K7Hf9Sb2C48 (space group C2/c) was studied in ML-r2SCAN meta-GGA, where its phonon-limited resistivity at 300 K equals 17.3 μΩ cm.
Within ML-r2SCAN meta-GGA, YNi₄In (space group #216) is found to have a phonon-limited resistivity at 300 K of 26.5 μΩ cm.
Co₈Sb (space group #139) was studied in ML-DFT (PBEsol), where its phonon-limited resistivity at 300 K equals 10.4 μΩ cm.
Within ML-r2SCAN meta-GGA, Zr₄Mn₂Al₄Ge₂N₃ (space group #166) is found to have a phonon-limited resistivity at 300 K of 69 μΩ cm.
Within ML-r2SCAN meta-GGA, Tb5Ga2Sb9 (space group Immm) is found to have a phonon-limited resistivity at 300 K of 32.5 μΩ cm.
Within ML-PBEsol with spin–orbit coupling, LaY₃Ge₂₀Rh₄ (space group #123) is found to have a phonon-limited resistivity at 300 K of 75 μΩ cm.
InZn (space group #65) was studied in ML-r2SCAN meta-GGA, where its phonon-limited resistivity at 300 K equals 8.2 μΩ cm.
Within ML-PBEsol with spin–orbit coupling, LaRu2 (space group Fd-3m) is found to have a phonon-limited resistivity at 300 K of 89 μΩ cm.
Ni₅Al₂ (space group #166) was studied in ML-DFT (PBEsol), where its phonon-limited resistivity at 300 K equals 11.6 μΩ cm.
Within ML-r2SCAN meta-GGA, Rb₁₀V₃Si₃ (space group #189) is found to have a phonon-limited resistivity at 300 K of 79 μΩ cm.
Within ML-r2SCAN meta-GGA, BaSr₆Ag₂ (space group #12) is found to have a phonon-limited resistivity at 300 K of 44.7 μΩ cm.
Within ML-DFT (PBEsol), CuHgPo2 (space group R-3m) is found to have a phonon-limited resistivity at 300 K of 31.8 μΩ cm.
Nb₂TiSnB₄ (space group #187) was studied in ML-r2SCAN meta-GGA, where its phonon-limited resistivity at 300 K equals 14.3 μΩ cm.
Within ML-DFT (PBEsol), Sr₃V₃CrFe₂Si₅N (space group #10) is found to have a phonon-limited resistivity at 300 K of 98 μΩ cm.
Within ML-r2SCAN meta-GGA, Sc₅GeO₄ (space group #166) is found to have a phonon-limited resistivity at 300 K of 73 μΩ cm.
Within ML-r2SCAN meta-GGA, CoMn₃N₄ (space group #65) is found to have a phonon-limited resistivity at 300 K of 41.0 μΩ cm.
Cr₂Fe₂Ir₂Ru (space group #123) was studied in ML-DFT (PBEsol), where its phonon-limited resistivity at 300 K equals 22.6 μΩ cm.
Within ML-DFT (PBEsol), Zr₅Al₂HfN (space group #12) is found to have a phonon-limited resistivity at 300 K of 134 μΩ cm.
Within ML-DFT (PBEsol), In₃Pd₅ (space group #65) is found to have a phonon-limited resistivity at 300 K of 9.0 μΩ cm.
FeSnW₄ (space group #10) was studied in ML-r2SCAN meta-GGA, where its phonon-limited resistivity at 300 K equals 44.0 μΩ cm.
SrCu₂ (space group #74) was studied in ML-r2SCAN meta-GGA, where its phonon-limited resistivity at 300 K equals 13.8 μΩ cm.
HoMnN2 (space group Amm2) was studied in ML-r2SCAN meta-GGA, where its phonon-limited resistivity at 300 K equals 73 μΩ cm.
Within ML-PBEsol with spin–orbit coupling, TiCo₄In₁₁ (space group #10) is found to have a phonon-limited resistivity at 300 K of 80 μΩ cm.
Within ML-r2SCAN meta-GGA, Ru₂TlAs₂ (space group #139) is found to have a phonon-limited resistivity at 300 K of 33.2 μΩ cm.
Within ML-r2SCAN meta-GGA, Cr₂ZrAl (space group #225) is found to have a phonon-limited resistivity at 300 K of 53 μΩ cm.
Within ML-DFT (PBEsol), Ta2ZnB2 (space group P4/mbm) is found to have a phonon-limited resistivity at 300 K of 20.6 μΩ cm.
Sc₄SiTe₃ (space group #166) was studied in ML-r2SCAN meta-GGA, where its phonon-limited resistivity at 300 K equals 43.5 μΩ cm.
Within ML-DFT (PBEsol), Rb₄IrO₆ (space group #167) is found to have a phonon-limited resistivity at 300 K of 136 μΩ cm.
Within ML-PBEsol with spin–orbit coupling, CrIrTe₄ (space group #12) is found to have a phonon-limited resistivity at 300 K of 66 μΩ cm.
W₂ReC₃ (space group #216) was studied in ML-r2SCAN meta-GGA, where its phonon-limited resistivity at 300 K equals 25.9 μΩ cm.
Within ML-r2SCAN meta-GGA, ScTiMnB₆ (space group #194) is found to have a phonon-limited resistivity at 300 K of 16.0 μΩ cm.
Mo4NbB6 (space group Cmmm) was studied in ML-r2SCAN meta-GGA, where its phonon-limited resistivity at 300 K equals 22.0 μΩ cm.